ML-HSE06 hybrid DFT gives Gd₃AsO₇ (space group Pnma) a predicted E_gap of 4.53 eV.